Crystal; Symmetry; Functional; Result
HgN₂O₆; Pa3̄; ML-r2SCAN meta-GGA; hole mass 4.4 m_e
C₆H₂Cl₃I; P2₁/c; ML-r2SCAN+rVV10; hole mass 4.6 m_e
ordered In₀.₅Ga₀.₅F₂; Cmcm; ML-r2SCAN meta-GGA; hole mass 1.92 m_e
Sr3CuIrO6; Cmm2; ML-r2SCAN+U; hole mass 2.89 m_e
BaCrS₆Te; P3̄1c; ML-r2SCAN meta-GGA; hole mass 3.6 m_e
Hg₂SiTe₄; I4̄; ML-r2SCAN+rVV10; hole mass 0.47 m_e
Ge₂Rb₄Se₅SnTe₄Zn; I4̄2m; ML-r2SCAN+rVV10; hole mass 1.03 m_e
YFeTeO6; P312; ML-r2SCAN+U; hole mass 8.7 m_e
AcBiCs₂S₄; P2/m; ML-r2SCAN+rVV10; hole mass 1.16 m_e
RbNa3Sr4Br12; Im-3; ML-r2SCAN+rVV10; hole mass 5.2 m_e
Ag₃BeF₁₈Pd₃Sr₂; P2₁/c; ML-r2SCAN+U; hole mass 12.2 m_e
CoF₂N₂; P3̄m1; ML-r2SCAN+rVV10; hole mass 18.9 m_e
BaSmCuS3; Cmcm; ML-r2SCAN meta-GGA; hole mass 1.21 m_e
SrHf4N6; Cmcm; ML-HSE06 with spin-orbit coupling where it matters, averaged at 300 K, over all directions; mean hole mass in HSE06 1.18 mₑ
Ca₈O₁₉Sr₃Zn₂Zr₃; C2/m; ML-r2SCAN meta-GGA; hole mass 3.5 m_e
Ce₃La₅O₁₂; C2/m; ML-r2SCAN meta-GGA; hole mass 24.0 m_e
Cs₂CuHC₁₀S₂Cl₁₂; P222₁; ML-r2SCAN+rVV10; hole mass 14.4 m_e
As₄CsK₆Li₄Rb; Cm; ML-r2SCAN+rVV10; hole mass 2.92 m_e
LiDyTe2; R-3m; ML-r2SCAN+rVV10; hole mass 0.52 m_e
ordered Rb₀.₇₅Li₀.₂₅Br; I4/mmm; ML-r2SCAN+rVV10; hole mass 2.78 m_e
Al₄Ga₆P₂₀Sn₅Zn₅; Pna2₁; ML-r2SCAN meta-GGA; hole mass 0.56 m_e
Cl₂₂CrCu₆Na₂Ni₃; P1; ML-r2SCAN+U+rVV10; hole mass 7.6 m_e
BiCsNaRb; P3̄m1; ML-r2SCAN+rVV10; hole mass 2.73 m_e
CuO₁₂Sc₇; R3; ML-r2SCAN meta-GGA; hole mass 9.3 m_e